# ML estimates for known or invented materials (not calculations)

[ML-r²SCAN] V2NbB4 (Immm, #71), (001) surface plane: surface energy = 3.60 J/m2